Estimates from a network trained on simulations for materials that may not exist (not calculations)

formula  functional  γ_int [J m-2]
erbium arsenide/AlGaN₂(0001) contact  ML-DFT-r2SCAN  1.29
gadolinium disilicide/beryllium telluride (110) contact  ML-DFT-r2SCAN  -0.41
VRh on Ge(111)  ML-DFT-r2SCAN  0.05
cobalt disilicide/O-terminated diamond(111) contact  ML-DFT-r2SCAN  -4.92
Ti2Ga3 on BP(001)  ML-DFT-r2SCAN  1.25
Ni₂Ga₃/F-terminated diamond(111) contact  ML-DFT-r2SCAN  -4.33
titanium aluminum carbide 312/indium phosphide (100) contact  ML-DFT-r2SCAN  -1.02
cobalt aluminide/β-Ga₂O₃(2̄01) contact  ML-DFT-r2SCAN  -1.59
YRh₅/CdZnTe₂(001) contact  ML-DFT-r2SCAN  -0.33
tantalum hemicarbide/Cd₂SeTe(110) contact  ML-DFT-r2SCAN  1.26
dimolybdenum nitride/InGaAs₂(001) contact  ML-DFT-r2SCAN  1.06
RuO2 on Si(001), with segregated Al  ML-DFT-r2SCAN  -4.17
NbRh/gallium antimonide (110) contact  ML-DFT-r2SCAN  0.41
zirconium digermanide/SiGe(110) contact  ML-DFT-r2SCAN  1.07
Ta₂Co/4H-SiC(0001̄) contact  ML-DFT-r2SCAN  1.72
RhAs on Si(111), with segregated Ge  ML-DFT-r2SCAN  0.12
chromium/zinc selenide (001) contact  ML-DFT-r2SCAN  1.85
Ni₃Ge/boron phosphide (001) contact  ML-DFT-r2SCAN  1.16
HfNi₂Si₂/O-terminated diamond(111) contact  ML-DFT-r2SCAN  -5.38
nickel/O-terminated diamond(111) contact  ML-DFT-r2SCAN  -2.07
PtSb/germanium(111) contact  ML-DFT-r2SCAN  0.25
yttrium antimonide/diamond(110) contact  ML-DFT-r2SCAN  4.32
tantalum monoboride/beryllium telluride (001) contact  ML-DFT-r2SCAN  2.31
ZrCr2 on AlN(000-1)  ML-DFT-r2SCAN  1.74
Ca5Si3 on AlGaN2(0001)  ML-DFT-r2SCAN  0.84
titanium diboride/6H-SiC(0001̄) contact  ML-DFT-r2SCAN  1.50
TiPt3 on GaP(001)  ML-DFT-r2SCAN  0.78
diplatinum silicide/In₂AsP(110) contact  ML-DFT-r2SCAN  0.74
ScIr2 on InGaAs2(001)  ML-DFT-r2SCAN  0.42
MoIr/3C-SiC(100) contact  ML-DFT-r2SCAN  1.86
ScPd₃/O-terminated diamond(100) contact  ML-DFT-r2SCAN  -3.29
ScIr₂/silicon(110) contact, with interfacial Pt  ML-DFT-r2SCAN  -0.73